Compound; Symmetry; Theory; Mass density [g/cc]
cesium silver titanium telluride (Cs2Ag2TiTe4); C222; ML-r2SCAN+rVV10; 5.48
NbNi2Rh; P4/mmm; ML-r²SCAN; 10.2
Fr3HBrCl; P21/m; ML-r2SCAN+rVV10; 5.14
intermetallic Hf3NbCo8; R3m; ML-r²SCAN; 11.4